# Predictions of a model fitted to DFT for possibly hypothetical materials (not simulated directly)

The (010) surface of W4CoNi4Pt3 (Pmm2) was studied in ML-r²SCAN, where its vacuum work function equals 5.05 eV.